Values estimated by a neural network (not simulated directly).

According to ML-HSE06, a europium atom occupying a scandium lattice site in Na$_3$Pu$_2$ScSe$_3$S$_3$ [P$\bar{1}$, No. 2] (remark: further charges may be stable) has a transition level above valence band (+1/0) of 0.16 eV. According to ML-HSE06, a-La-Si-O-N (cation ratio La:Si = 66:34, N/(N+O) = 0.29) (remark: a learned potential made the glass) has an estimated gap with tail states of 3.88 eV. According to ML-r2SCAN+rVV10 with HSE06 band edges, a cubic argon(111)/cubic silicon(111) junction has a valence offset (film less substrate) of -5.75 eV. At the ML model of a dielectric-dependent hybrid + SOC level, the junction between Ca0.5Sr0.5HfO3 and silver tantalate, strained to AgNbO3 (001) (remark: this method failed a lab check) shows an electron barrier from the first layer into the second of -2.23 eV. According to ML-r2SCAN, Sr7Li2Nb3Ga28Re7O3 [I-4m2, no. 119] has a bulk modulus of 101 GPa. According to ML-RPBE, the (010) surface of EuRu2CP [Cmcm] has an adsorption energy of OH by RPBE of -1.19 eV. According to ML-r2SCAN+rVV10, Tm4Bi3S (thulium bismuth sulfide) [Cmmm, no. 65] has a bulk modulus of 71 GPa. According to ML-r2SCAN, Y6MgPd2 [Immm] has an energy of formation of -0.43 eV/atom. At the ML model of a dielectric-dependent hybrid + SOC level, the junction between YIn0.75Sc0.25O3 and La0.5Y0.5Sc0.5Lu0.5O3, strained to BaSn0.5Ge0.5O3 (001) (remark: this method failed a lab check) shows an electron barrier from the first layer into the second of 1.22 eV. At the ML-r2SCAN+rVV10 level, NH4Mo3I6·NH3 [Pm, no. 6] shows an estimated band gap of 0.16 eV. According to ML-HSE06, Cs2PoI6 [I4/m, no. 87] has an estimated band gap of 2.33 eV. According to ML-r2SCAN+rVV10 with HSE06 band edges, platinum(001) on top of titanium dioxide (001) (anatase structure) has an electron barrier of 0.73 eV. According to ML-r2SCAN+rVV10, SrV7SbPbO22 [P63/mmc, no. 194] has an estimated band gap of 2.61 eV. According to ML-r2SCAN, Ho2CTe [R-3m] has a phonon-limited resistivity at 300 K of 58 μΩ cm. According to ML-r2SCAN+rVV10 with HSE06 band edges, an orthorhombic calcium scandate (100)/tetragonal copper aluminum disulfide (101) junction has a valence offset (film less substrate) of -1.23 eV. According to ML-r2SCAN+rVV10, Nb(110) on NaF(001) (rock salt structure) (remark: this method failed a lab check) has a work of separation of 0.41 J/m². According to ML-r2SCAN+U, MgNiF4 (magnesium nickel fluoride) [Cmmm, no. 65] has a mean electron mass of 11.1 m_e. At the ML-r2SCAN level, La2Ga3Sn3 [Pmmm] shows a bulk modulus of 59 GPa. According to ML-HSE06 + SOC, the junction between indium phosphide and In0.625Al0.375As0.75P0.25, strained to GaAs0.5625Sb0.4375 (110) (remark: this method failed a lab check) has a hole barrier from the first layer into the second of -0.16 eV. According to ML-r2SCAN, largely disordered Ti3Sc on amorphous HfO2 (remark: a learned potential made the glass) has a unrelaxed work of separation of 4.57 J/m². According to ML-G0W0 with spin-orbit coupling, RbTl3In4Te8 (rubidium thallium indium telluride) [P63/m, no. 176] has an estimated band gap of 1.44 eV. At the ML-r2SCAN+U level, TeS3(102) surface [P4/ncc, no. 130] shows an ionization energy of 5.54 eV. At the ML-r2SCAN+rVV10 level, the (10-1) surface of Sr3Si4As6 [P21/m] shows an ionization energy of 3.40 eV. At the ML-r2SCAN with HSE06 band edges level, Ge on Ga's site in BiGaTeO6 [P312] (in the growth that favours it most) (remark: further charges may be stable) shows a formation energy with Fermi level in mid gap of 0.37 eV. At the ML-r2SCAN+U level, Li3Cr4O8 [R-3m] shows an estimated band gap of 0.00 eV. According to ML-r2SCAN+rVV10, amorphous Hf29Te58S13 (remark: a learned potential made the glass) has a Young's modulus of 31.8 GPa. At the ML-r2SCAN+rVV10 level, a-Si–Te–Se (34 at.% Si, 41 at.% Te and 25 at.% Se) (remark: a learned potential made the glass) shows a formation energy of -0.13 eV/atom. According to an ML model of the study of adsorption in HSE06 (starting from r2SCAN's structures), the (0001) surface of ZrRe2 [P63/mmc] has an adsorption energy of O by HSE06 of -1.85 eV. At the ML-r2SCAN with HSE06 band edges level, V_Au in AgAuS2 (silver gold sulfide) [Pna21, no. 33] (at the chemical potential limit most favorable to the defect) (remark: further charges may be stable) shows a formation energy with Fermi level in mid gap of 1.09 eV. According to ML-r2SCAN, La2SbO(001) surface [Pmmn, no. 59] has a work function of 2.31 eV. According to ML-r2SCAN, InGa2Se4 [Cc] has a mean electron mass of 0.72 m_e. At the ML-r2SCAN level, intermetallic ScVPd6(112) surface [P4/mmm, no. 123] shows a work function of 4.64 eV.